Surrogate-model predictions

When CuSe₂(101) [Pnnm] on a TiAlN₂(001) [P4/mmm] [rock salt (100)] substrate is calculated with surrogate r2SCAN+rVV10, the work of separation W_sep is 1.97 J/m2.
We ran surrogate r2SCAN+rVV10 on Rh(111) [Fm-3m] on a Sr₃V₂O₈(0001) [R-3m] substrate (remark: this method failed a lab check: work of separation) and found that its work of separation W_sep is 0.78 J/m2.
We ran surrogate r2SCAN+rVV10 on Ta₂N(10-10) [P-31m] on a Tm(10-10) [P6₃/mmc] substrate and found that its work of separation W_sep is 3.58 J/m2.
When VP(10-10) [P6₃/mmc] on a Hf₂N₂S(0001) [P-3m1] substrate is calculated with surrogate r2SCAN+rVV10 (remark: this method failed a lab check: work of separation), the work of separation W_sep is 1.22 J/m2.
We ran surrogate r2SCAN+rVV10 on NdTe(100) [Fm-3m] on a ZnF₂(110) [P4₂/mnm] substrate (remark: this method failed a lab check: work of separation) and found that its work of separation W_sep is 1.08 J/m2.
We ran surrogate r2SCAN+rVV10 on ThRh₃(110) [Pm-3m] on a NiAl(110) [Pm-3m] substrate and found that its work of separation W_sep is 4.33 J/m2.
When Fm-3m LiH(100) on Pm-3m SrTiO3(100) is calculated with surrogate r2SCAN+rVV10, the work of separation W_sep is 1.55 J/m2.
When P63/mmc Hf(10-10) on C2/m Ni3Sn4(100) is calculated with surrogate r2SCAN+rVV10, the work of separation W_sep is 4.14 J/m2.
We ran surrogate r2SCAN+rVV10 on a NiAl(110) coating on WO₃(010) (remark: this method failed a lab check: a work of adhesion's change between two substrates) and found that its work of separation W_sep is 1.26 J/m2.
When PrB₆(111) [Pm-3m] on a RbTmO₂(0001) [R-3m] substrate is calculated with surrogate r2SCAN+rVV10 (remark: this method failed a lab check: work of separation), the work of separation W_sep is 0.4 J/m2.
When NiAl(110) on SrSnO3(001) (orthorhombic perovskite structure) is calculated with surrogate r2SCAN+rVV10 (remark: this method failed a lab check: a work of adhesion's change between two substrates), the work of separation W_sep is 2.07 J/m2.
When CaGeN₂(100) [I-42d] on a BaI₂(101) [Pnma] substrate is calculated with surrogate r2SCAN+rVV10, the work of separation W_sep is 1.02 J/m2.
We ran surrogate r2SCAN+rVV10 on CoAl(100) [Pm-3m] on an IrP₃(100) [Im-3] substrate (remark: this method failed a lab check: work of separation) and found that its work of separation W_sep is 4.89 J/m2.
When TiAl(101) [P4/mmm] on a HfSiO₄(110) [I4₁/amd] substrate is calculated with surrogate r2SCAN+rVV10 (remark: this method failed a lab check: work of separation), the work of separation W_sep is 1.31 J/m2.
When Rh(100) [Fm-3m] on a GaP(111)A [F-43m] substrate is calculated with surrogate r2SCAN+rVV10 (remark: this method failed a lab check: work of separation), the work of separation W_sep is 3.17 J/m2.
We ran surrogate r2SCAN+rVV10 on I4/mmm In(001) on R-3m RbSmSe2(10-11) (remark: this method failed a lab check: work of separation) and found that its work of separation W_sep is 0.38 J/m2.
When Nb(110) [Im-3m] on a Nb₃Ge(111) [Pm-3n] substrate is calculated with surrogate r2SCAN+rVV10, the work of separation W_sep is 3.89 J/m2.
We ran surrogate r2SCAN+rVV10 on Pb(001) on KMgF3(110) (cubic perovskite structure) (remark: this method failed a lab check: a work of adhesion's change between two substrates) and found that its work of separation W_sep is 0.31 J/m2.
When Fm-3m Co(100) on R-3m Pt3Te4(0001) is calculated with surrogate r2SCAN+rVV10, the work of separation W_sep is 1.81 J/m2.
When Pd(110) [Fm-3m] on a Sr₃Sn₂O₇(100) [Cmcm] substrate is calculated with surrogate r2SCAN+rVV10 (remark: this method failed a lab check: work of separation), the work of separation W_sep is 1.21 J/m2.
When Au(111) [Fm-3m] on a NiGe(001) [Pnma] substrate is calculated with surrogate r2SCAN+rVV10, the work of separation W_sep is 2.13 J/m2.
When Pt(100) [Fm-3m] on an IrO₂(101) [P4₂/mnm] substrate is calculated with surrogate r2SCAN+rVV10, the work of separation W_sep is 2.71 J/m2.
When TiGe₂(010) [Fddd] on a Sb₂Te(0001) [P-3m1] substrate is calculated with surrogate r2SCAN+rVV10, the work of separation W_sep is 0.75 J/m2.
When P6/mmm ThNi2(10-10) on P63/mcm Hf5Si3(10-10) is calculated with surrogate r2SCAN+rVV10, the work of separation W_sep is 4.84 J/m2.
We ran surrogate r2SCAN+rVV10 on PtGe₂(101) [Pnnm] on an AuSn(10-11) [P6₃/mmc] substrate and found that its work of separation W_sep is 1.64 J/m2.
When MoTe₂(0001) [P6₃/mmc] on a Ba₂NF(01-12) [R-3m] substrate is calculated with surrogate r2SCAN+rVV10, the work of separation W_sep is 0.37 J/m2.
When Nb(110) [Im-3m] on a Sr₂Nb₅O₉(001) [P4/mmm] substrate is calculated with surrogate r2SCAN+rVV10, the work of separation W_sep is 2.23 J/m2.
When PrH₂(110) [Fm-3m] on a PtSe₂(0001) [P-3m1] substrate is calculated with surrogate r2SCAN+rVV10, the work of separation W_sep is 1.22 J/m2.
When a Re(0001) coating on B-terminated ZrB₂(0001) is calculated with surrogate r2SCAN+rVV10 (remark: this method has passed no lab check, and failed one on pairs that react), the work of separation W_sep is 5.89 J/m2.
We ran surrogate r2SCAN+rVV10 on YScO₃(001) [Pnma] on a VFeSb(110) [F-43m] substrate and found that its work of separation W_sep is 2.36 J/m2.
We ran surrogate r2SCAN+rVV10 on a Zn(0001) coating on MoC(10−10) (remark: this method has passed no lab check, and failed one on pairs that react) and found that its work of separation W_sep is 2.01 J/m2.
We ran surrogate r2SCAN+rVV10 on RuAl₂(111) [Fddd] on a SiC₂N₄(111) [Pn-3m] substrate and found that its work of separation W_sep is 1.33 J/m2.